TlGa19As20 in I-4, no. 82 | ML-G0W0 with spin-orbit coupling | predicted VBM–CBM gap: 1.0 eV
FrK2InAg2As5 in P-1, no. 2 | ML-G0W0 with spin-orbit coupling | predicted VBM–CBM gap: 1.1 eV
BaAg2MgF6 in P21/c, no. 14 | ML-HSE06 hybrid DFT | predicted VBM–CBM gap: 4.2 eV
Co2Ag5GeSbS8 in Immm, no. 71 | ML-HSE06+D3 | predicted VBM–CBM gap: 0.1 eV
CaCd2O3 in Immm, no. 71 | ML-DD-r2SCANH with spin-orbit coupling | predicted VBM–CBM gap: 2.6 eV
CaCu6ClO6F in P-6m2, no. 187 | ML-HSE06 hybrid DFT | predicted VBM–CBM gap: 2.4 eV
Sr2NiAs2 in C2/m, no. 12 | ML-HSE06 hybrid DFT | predicted VBM–CBM gap: 0.0 eV
MgGaAsTe in Pca21, no. 29 | ML-HSE06 hybrid DFT | predicted VBM–CBM gap: 1.9 eV
Li3Y3TiS8 in R-3m | ML-GW (G0W0@r2SCAN) | predicted VBM–CBM gap: 2.6 eV
K2Ni3Si3O10 in R-3 | ML-HSE06 hybrid DFT | predicted VBM–CBM gap: 5.4 eV
RbAlAs2S5 in P1, no. 1 | ML-HSE06 hybrid DFT | predicted VBM–CBM gap: 2.8 eV
P4Se4 in I-42m, no. 121 | ML-HSE06 hybrid DFT | predicted VBM–CBM gap: 2.4 eV
Mg2AlTaO6 in Fm-3m, no. 225 | ML-HSE06 hybrid DFT | predicted VBM–CBM gap: 4.9 eV
Cs6PtRu2O12I2 in P-3m1, no. 164 | ML-HSE06 hybrid DFT | predicted VBM–CBM gap: 2.2 eV
Cs24PdSm12Se35 in Cm, no. 8 | ML-HSEsol (remark: 4f levels left out) | predicted VBM–CBM gap: 1.6 eV
TlLaCl4 in P-1, no. 2 | ML-HSE06 hybrid DFT | predicted VBM–CBM gap: 4.8 eV